At the ML-r2SCAN level, the Sc impurity in Mo at T = 600 K shows a GB segregation free energy of -0.52 eV.
According to ML-HSE06, Cs₂BaMgI₆ (space group I4/m) has a predicted band-gap energy of 4.32 eV.